# Estimates from a network trained on simulations for real and hypothetical materials (not simulated directly)

With ML-r²SCAN+SOC, we obtain for PtOCl2 in Pca21 a conduction spin splitting of 17.7 meV.
With ML-r²SCAN+SOC, we obtain for K<sub>2</sub>RbAlCl<sub>6</sub> in #164 a valence spin splitting coefficient α of 0.0000 eV Å.
Calculations on Sr2IrRu3Ga4 in P-4m2 with ML-r2SCAN yield an interband ε2 (0.5 eV) of 59.
With ML-r²SCAN+U, we obtain for CoAlTeO<sub>6</sub> in #13 an electron polaron binding of 224 meV.
With ML-r2SCAN, we obtain for SrMn3S4 in P2/c a vibrational free energy (50 K) of 32.9 meV/atom.
Calculations on Mg<sub>4</sub>Sc<sub>2</sub>Mn<sub>2</sub>Au in #43 with ML-r2SCAN yield a plasmonic quality −ε1/ε2 at 633 nm of 0.43.
Calculations on Na<sub>2</sub>Ti<sub>12</sub>Al<sub>3</sub>Pd<sub>3</sub>O<sub>14</sub> in #1 with ML-r2SCAN yield a highest plasma frequency of 2.08 eV.
Calculations on Sr3AlPdI6F6 in P1 with ML-r2SCAN yield an elastic constant (C44) of 13.0 GPa.
With ML-r2SCAN, we obtain for Zr<sub>3</sub>NbS<sub>4</sub> in #215 a universal anisotropy index of 1.04.
With ML-r2SCAN, we obtain for Tl3Y5 in P4/mmm an interband ε2 (1.25 eV) of 28.9.
With ML-r²SCAN+U, we obtain for CuZn<sub>2</sub>CrO<sub>6</sub> in #1 a magnetisation of 0.060 T.
With ML-GW (G₀W₀@HSE06), we obtain for AgCsHgSnSe<sub>4</sub> in #82 an estimated least direct gap with spin-orbit coupling of 1.69 eV.